This document contains no calculations or measurements, only machine-learned estimates of what each named method would give. Some random noise has been added.

As for a cluster of one Bi and one Mg substituted next to a vacancy in diamond cubic elemental silicon (remark: all defects neutral), the cumulative binding energy with ML-predicted hybrid DFT (HSE06) comes out at 4.44 eV.
With the ML-predicted DFT (r2SCAN) functional, the best-site segregation energy for the beryllium-on-Si substitution at the interface that Si(001) forms with Lu (hcp) (remark: an idealized interface) works out to -2.06 eV.
Applied to Zr-terminated Zr₂SnC(0001) (211 MAX structure) covered first with oxygen at a coverage of 1.14 ML and then with Tl(0001) (remark: this method has passed no lab check, and failed one on pairs that react), ML-predicted r2SCAN+rVV10 gives the work of separation (relaxed, with the impurity staying on whichever surface gives the lower energy) as about 0.88 J m⁻².
Within ML-predicted hybrid DFT (HSE06), the attachment energy (one extra neutral interstitial joining a neutral cluster, positive if bound) for diamond cubic silicon (No. 227) containing an interstitial platinum atom attached to a vacancy whose nearest neighbours include two Se comes to about 3.4 eV.
Note that the ML-predicted hybrid DFT (HSE06) binding energy E_b (positive = bound) for neutral pair from neutral constituents for the vacancy–Zr complex (V_Si–Zr_i) in diamond cubic Si is about 3.4 eV.
Result for Bi on Ge's site next to interstitial Co in diamond-cubic Ge (Fd-3m), ML-predicted hybrid DFT (HSE06) level, binding energy of the complex (> 0 is attractive) for neutral defects: about 0.7 eV.
In the ML-predicted r2SCAN+rVV10 description of TiN(001) on Ta₂C(01-12) (anti-CdI2 structure) with boron at 8.8 atoms per nm² between them (remark: this method has passed no lab check, and failed one on pairs that react), the work of separation is 2.6 J m⁻².
[ML-predicted DFT (r2SCAN)] The work of adhesion (energy per area to part the interface into relaxed surfaces, leaving the impurity where the energy is lower) for the Ni(001)/LiF(110) (rock salt structure) junction incorporating oxygen at a coverage of 1/3 ML (remark: not checked against measurements) is about 0.5 J m⁻².
What does ML-predicted DFT (r2SCAN) give for the interfacial segregation energy of the sodium interstitial at the plane of contact between Mo and SiGe(110) (remark: an idealized interface)? -1.54 eV.
Within the ML-predicted DFT (r2SCAN) approximation, the segregation energy (energy change on moving the dopant from inside the semiconductor to its most stable interface site) for MoIr₃ on SiGe(001) with the fluorine interstitial at the interface (remark: an idealized interface) takes the value about -1.3 eV.
With ML-predicted hybrid DFT (HSE06), the association energy (isolated defects minus complex) for neutral defects for Sr on Ge's site next to vanadium on Si's site in zinc-blende SiGe (F-43m, an ordered alloy) is 2.9 eV.
The relaxed work of adhesion that ML-predicted DFT (r2SCAN) assigns to the Co(0001)-on-CaF₂(111) (fluorite structure) interface carrying silicon at 0.36 monolayer coverage (remark: not checked against measurements) is about 0.49 J m⁻².
We report the ML-predicted hybrid DFT (HSE06) association energy for neutral defects (positive if bound) for interstitial Ag next to interstitial Mn in ceria (CeO2) (Fm-3m) as 0.67 eV.
ML-predicted hybrid DFT (HSE06) predicts the binding energy Eb (neutral pair from neutral constituents, isolated defects minus complex) for the In-Cr pair (In_Si–Cr_i) in diamond cubic silicon (#227) to be 1.4 eV.
The binding energy of the complex (neutral pair from neutral constituents, positive means attraction) for Ni at an interstitial site neighboring Zn at an interstitial site (Ni_{i}–Zn_{i}) in diamond-cubic Ge, according to ML-predicted hybrid DFT (HSE06), is about 0.6 eV.
Evaluating the film-substrate work of separation (including relaxation, with the impurity remaining on the surface where it is more stable) for TiN(001) on HfC(001) (rock salt structure) with 1.2e15 hydrogen atoms per square centimetre trapped beneath the film (remark: this method has passed no lab check, and failed one on pairs that react) with ML-predicted r2SCAN+rVV10 gives about 1.13 J m⁻².
Using ML-predicted DFT (r2SCAN), we find that the solute segregation energy (energy with the dopant at its preferred interface site less that with it in the semiconductor) for an extra tantalum atom between lattice sites at the interface of Si(111) with an overlayer of Mo₃Ga (remark: an idealized interface) is -2.9 eV.
As for a vacancy–Au defect pair ($\mathrm{V_{Se}}$–$\mathrm{Au_{i}}$) in 2H-tungsten diselenide, the binding energy (neutral defects, positive = bound) with ML-predicted hybrid DFT (HSE06) comes out at 2.8 eV.
